Estimates, from a fitted model

Columns: ML-estimated bulk modulus [GPa]; ML-estimated formation enthalpy per atom [eV/at.]
AuGaS2: 63 -0.55
FePt2I2Br8: 16 -0.45
Al0.79V0.21: 110 -0.22
Sr0.96Ca0.04TiO3: 170 -3.47
Fe2.925Ca0.081Mg0.069Al0.95La0.95Si3O12: 150 -2.81
PrTlGe (space group I41md): 65 -0.60
ordered MoSn0.5Si0.5: 170 -0.16
NdGeTe: 67 -1.21